Within ML-r2SCAN meta-GGA, TiOs on c-BN(110) is found to have a specific interface energy γ_i of 3.5 J/m^2.
an YTe contact to SiGe(100) was studied in ML-r2SCAN with HSE06 band edges (remark: this method failed a lab check), where its n-type barrier height equals 0.5 eV.
O on S's site in As2S3 (space group C2/m) was studied in ML-r2SCAN+rVV10 with HSE06 band edges (remark: further charges may be stable), where its donor level (+/0) above E_v equals 0.0 eV.
The (121) face of Au2Sn (space group Immm) was studied in ML-r2SCAN meta-GGA, where its surface energy γ equals 0.5 J/m^2.